| crystal | theory | remark | ΔEf [eV atom⁻¹] |
|---|---|---|---|
| amorphous Hf61N25Sr14 oxynitride with 12% N | ML-r²SCAN+rVV10 | a learned potential made the glass | -3.1 |
| 35.1Al2O3-36.5ZnO-28.4SiO2 glass (mol%) | ML-r²SCAN+rVV10 | a learned potential made the glass | -2.8 |
| amorphous Hf63N26Si11 oxide | ML-r²SCAN+rVV10 | a learned potential made the glass | -3.2 |
| 80.2HfO2-12La2O3-7.8Al2O3 glass (mol%) | ML-r²SCAN+rVV10 | a learned potential made the glass | -3.7 |
| 82.4BaO-17.6La2O3 glass (mol%) | ML-r²SCAN+rVV10 | a learned potential made the glass | -3.1 |
| amorphous La78Sc13Zr6Hf3 oxide | ML-r²SCAN+rVV10 | a learned potential made the glass | -3.7 |
| amorphous Si91Zn9 oxynitride with 93% N | ML-r²SCAN+rVV10 | a learned potential made the glass | -1.1 |
| C66Co27N7 glass (1.739 g/cm3) | ML-r²SCAN+rVV10 | a learned potential made the glass | 0.5 |
| 64SiO2-36CaO glass (mol%) | ML-r²SCAN+rVV10 | a learned potential made the glass | -3.1 |
| Sb25S33Se27Te15 glass | ML-r²SCAN+rVV10 | a learned potential made the glass | -0.1 |
| amorphous Ga40Sn37Zn23 oxide | ML-r²SCAN+rVV10 | a learned potential made the glass | -1.8 |
| amorphous Ge13As9Te70Se8 | ML-r²SCAN+rVV10 | a learned potential made the glass | 0.1 |
| amorphous Si72Mg28 oxynitride with 21% N | ML-r²SCAN+rVV10 | a learned potential made the glass | -2.5 |
| 88.7Ga2O3-11.3SiO2 glass (mol%) | ML-r²SCAN+rVV10 | a learned potential made the glass | -2.1 |
| Ge55Si16Te29 glass | ML-r²SCAN+rVV10 | a learned potential made the glass | 0.1 |
| Si0.71Al0.29O0.742N0.742 glass | ML-r²SCAN+rVV10 | a learned potential made the glass | -2.0 |
| 64.6PbO-32.8SnO2-2.6Al2O3 glass (mol%) | ML-r²SCAN+rVV10 | a learned potential made the glass | -1.6 |
| 62Ta2O5-29Y2O3-9Lu2O3 glass (mol%) | ML-r²SCAN+rVV10 | a learned potential made the glass | -3.3 |
| amorphous Si57Ba27Al11B5 oxynitride with 57% N | ML-r²SCAN+rVV10 | a learned potential made the glass | -2.0 |
| Sc67C16N10B7 glass (2.429 g/cm3) | ML-r²SCAN+rVV10 | a learned potential made the glass | -0.5 |
| 62.9TiO2-12.4Al2O3-24.7TeO2 glass (mol%) | ML-r²SCAN+rVV10 | a learned potential made the glass | -2.8 |
| Nb0.63Y0.22Al0.15O1.74N0.26 glass | ML-r²SCAN+rVV10 | a learned potential made the glass | -2.9 |
| amorphous Cu75Ti25 oxide | ML-r²SCAN+rVV10 | a learned potential made the glass | -1.8 |
| amorphous Al60Ni40 oxynitride with 46% N | ML-r²SCAN+rVV10 | a learned potential made the glass | -1.8 |